Output of a DFT surrogate (not calculations)

We ran ML-r2SCAN with HSE06's shift on Ti0.42Sc0.31Al0.27Ox glass (remark: a learned potential made the glass; this method failed a lab check) and found that its estimated Tauc gap is 4.33 eV.

We ran ML-r2SCAN with HSE06's shift on amorphous Te33As27Ge12Se28 (remark: a learned potential made the glass; this method failed a lab check) and found that its estimated Tauc gap is 0.97 eV.

We ran ML-PBEsol on Zr7In3Si4Pt7 (Pnma) and found that its resistivity at 300 K is 108 μΩ cm.

When Ca3Hf4AlInSb2N2 (Pmm2) is calculated with ML-r2SCAN, the bulk modulus is 81 GPa.

When Sc2NC (Fd-3m) is calculated with ML-r2SCAN, the shear modulus is 111 GPa.

When Hf2TiV3Te4S6 (P1) is calculated with ML-r2SCAN+rVV10, the formation energy is -1.18 eV/atom.

When CdS(000-1) covered by VPt is calculated with ML-r2SCAN with HSE06 band edges (remark: this method failed a lab check), the electron barrier is 0.48 eV.

We ran ML-r2SCAN on Ni alloyed with Si (T = 900 K) and found that its free energy of segregation to grain boundaries is -0.38 eV.

When Pt(111) in contact with PbO(001) (litharge type) is calculated with ML-r2SCAN+rVV10 (remark: this method failed a lab check), the work of separation is 1.25 J/m².

We ran ML-r2SCAN on a neutral O vacancy in SrNi3Ga2Sb2O12 (Pn-3) (O-rich) and found that its formation energy is 4.02 eV.

We ran ML-r2SCAN on barium bismuth oxide (BaBi2O6) (P-31m) (300 K) and found that its isotopically pure lattice thermal conductivity is 4.3 W/(m K).

When La3Ir2PdIn2Sn (Amm2) is calculated with ML-r2SCAN, the plasma frequency is 3.05 eV.

When Au in dilute solid solution in Ga (P6_3/mmc) is calculated with ML-r2SCAN, the heat of solution from its element is 0.03 eV.

We ran ML-r2SCAN with hybrid band edges on amorphous HoPO4 on monolayer WSe2 (remark: a learned potential made the glass; this method failed a lab check; 4f levels left out) and found that its electron barrier is 2.50 eV.

When SnRhF6 (R-3) is calculated with ML-r2SCAN, the hole mass is 10.1 m_e.

When the (01-11) surface of MgGe2Bi2 (P3m1) is calculated with ML-r2SCAN, the adsorption energy of H by r2SCAN is 0.03 eV.

We ran ML-r2SCAN on Na2AgPS4 (I-4) and found that its bulk modulus is 32.6 GPa.

We ran ML-r2SCAN+rVV10 on PF7 (Pnma) and found that its hole mass is 23.9 m_e.

When a (0 1 -1) slab of nickel platinum antimonide (Ni6Pt2Sb) (P-1) is calculated with ML-RPBE, the adsorption energy of H by RPBE is -0.43 eV.

We ran ML-r2SCAN+rVV10 on a (0 1 0) slab of strontium lead hafnium oxide (SrPbHf2O6) (Imm2) and found that its ionization potential is 5.69 eV.

When amorphous Sb19Ga3Te78 is calculated with ML-HSE06 (remark: a learned potential made the glass), the estimated gap without tail states is 1.10 eV.

When copper cobalt aluminum oxide (CuCoAlO4) (P4_122) is calculated with ML-r2SCAN+U, the hole mass is 5.0 m_e.

We ran ML-r2SCAN+rVV10 on Cmcm HfGe2(010) on R-3c Fe2O3(0001) (remark: this method failed a lab check) and found that its work of separation is 2.84 J/m².

When NiNb2O6 (P21/c) is calculated with ML-r2SCAN, the formation energy is -2.55 eV/atom.